face-centered cubic gold, dilute Zr dopant by ML-DFT-r2SCAN → ΔH_sol (elemental solute reference) -1.84 eV
α-tungsten, dilute S dopant by ML-DFT-r2SCAN → ΔH_sol (elemental solute reference) 2.77 eV
magnesium metal (Mg) (P6/mmm), dilute Pd dopant by ML-DFT-r2SCAN → ΔH_sol (elemental solute reference) -1.28 eV
bcc molybdenum, dilute As dopant by ML-DFT-r2SCAN → ΔH_sol (elemental solute reference) 0.46 eV